ML-r2SCAN meta-GGA gives Cu2 Mg1 Mn1 O4 in P2/m a static k value of 11.2.
ML-PBEsol+U gives BaCuO2 in P4/mmm an optical dielectric constant of 8.5.
ML-r2SCAN+rVV10 predicts that a neutral vacancy on the cerium sublattice in Bi2 Ce1 Pd1 in P4/nmm (under cerium-rich conditions) has a formation energy of 3.83 eV.
ML-r2SCAN+rVV10 gives a neutral vacancy on the titanium sublattice in Sb3 Ti5 in P6₃/mcm (under titanium-rich conditions) a formation energy of 0.63 eV.
ML-HSE06 hybrid DFT predicts that Sr3CaPtO6 in P-6m2 has an optical dielectric constant of 3.93.
ML-r2SCAN meta-GGA predicts that C2 Pr1 Ta1 in P6̄m2 has a modulus of rigidity of 113 GPa.
ML-r2SCAN meta-GGA gives Fe2 In1 Tc1 in Cmcm a formation energy from the elements of 0.15 eV per atom.
ML-r2SCAN+rVV10 gives the InSiSe₃ bilayer (remark: this method failed a lab check) a work of adhesion of 0.251 J/m^2.
ML-r2SCAN+rVV10 predicts that non-crystalline (ZnO)₀.₆₂₅(Ga₂O₃)₀.₂₅(GeO₂)₀.₁₂₅ (remark: a learned potential made the glass) has a ΔEf of -1.78 eV per atom.
an ML model of a dielectric-dependent hybrid+SOC gives the β-In₂O₃/β-(Al₀.₇₅Ga₀.₂₅)₂O₃ heterojunction (substrate: β-Ga₂O₃(2̄01)) (remark: this method failed a lab check) a conduction band offset ΔEc (positive if lower in β-In₂O₃) of 2.15 eV.
ML-r2SCAN meta-GGA gives the (112) surface plane of Ge1 Hf1 O6 Zn2 in P4₂/mcm a surface energy σ of 1.05 J/m^2.
ML-r2SCAN meta-GGA gives a dilute Zr dopant in ruthenium in P6₃/mmc an impurity solution energy relative to its pure element of -0.27 eV.
ML-r2SCAN+rVV10 gives Al (111) on a Sr-terminated SrVO₃ (001) (cubic perovskite type) substrate (remark: this method failed a lab check) an interfacial work of separation of 1.00 J/m^2.
ML-r2SCAN meta-GGA predicts that ordered Hf₀.₂₅Ti₀.₇₅O₂ in I4̄2m (300 K) has an isotopically pure lattice thermal conductivity of 2.84 W m-1 K-1.
ML-HSE06 hybrid DFT predicts that Ni on Ge's site in Zn2Ge2AsP3 in C2 (remark: further charges may be stable) has a charge-state transition level (0/−) referenced to the VBM of 0.27 eV.
ML-r2SCAN meta-GGA predicts that SrMgInAl2 in Imm2 has a formation energy from the elements of -0.31 eV per atom.